V$_2$ZnInB$_2$F$_{14}$ (C2); ML-r2SCAN+U; energy of the next same-spin conduction band above the lowest conduction band 0.30 eV